Ga4SnAs2Se [No. 121], Se/Sn site exchange, charge: 0 by ML-r²SCAN+rVV10 → formation energy of a pair of neighbouring anti-site defects 0.4 eV
Ti2SnO6 [No. 13], Sn/Ti site exchange, charge: 0 by ML-r2SCAN → formation energy of a pair of neighbouring anti-site defects 0.1 eV
Pt3Zn4 [No. 166], Zn/Pt site exchange, charge: 0 by ML-r2SCAN → formation energy of a pair of neighbouring anti-site defects 1.0 eV
Zn2SiS4 [No. 122], Si/Zn site exchange, charge: 0 by ML-r2SCAN → formation energy of a pair of neighbouring anti-site defects 2.5 eV
CeNiO3 [No. 167], Ce/Ni site exchange, charge: 0 by ML-r²SCAN+U → formation energy of a pair of neighbouring anti-site defects 3.8 eV
CaTl2O4 [No. 88], Ca/Tl site exchange, charge: 0 by ML-r²SCAN+U → formation energy of a pair of neighbouring anti-site defects 0.9 eV
Ba3Hf2O7 [I4/mmm], Ba and Hf on each other's sites, charge: 0 by ML-r2SCAN → formation energy of a pair of neighbouring anti-site defects 6.2 eV
olivine-type Mn2GeSe4, Mn/Ge site exchange, charge: 0 by ML-r²SCAN+U → formation energy of a pair of neighbouring anti-site defects 1.6 eV